Properties predicted by machine learning (not first-principles results):

* Er2ZnGe3 (Pnma, no. 62): ML-r2SCAN electron-phonon resistivity at 300 K 57 uOhm cm